Surrogate-model predictions

Q: What does surrogate DFT (r2SCAN) give for silicon-vacancy-assisted migration of silicon-site oxygen in 3C-SiC (space group F4̄3m, #216) (doubly positive)?
A: The migration barrier is 7.38 eV.

Q: What does ML-predicted DFT (r2SCAN) give for silicon-vacancy-assisted migration of silicon-site calcium in fluorite-type CoSi₂ (space group Fm3̄m, #225)?
A: The migration barrier is 2.36 eV.

Q: What does ML-predicted DFT (r2SCAN) give for nitrogen-vacancy-assisted migration of nitrogen-site manganese in rock salt TiN (space group Fm3̄m, #225)?
A: The migration barrier is 3.7 eV.